formula; symmetry; case; functional; result
C29H4; P-3m1; (10-12) surface; ML-RPBE; CH₃ adsorption energy (RPBE) 0.0 eV
Hf₄TiC₁₁ (01-18) surface; R3m, no. 160; -; ML-RPBE; E_ads(H) from RPBE -0.4 eV
YTa2Al4; I4/mmm; (116) surface; ML-DFT-r2SCAN; E_ads of CO (r2SCAN) -2.6 eV
Cr₄Pt (121) surface; I4/m, no. 87; -; ML-DFT-r2SCAN; E_ads of OH (r2SCAN) -1.5 eV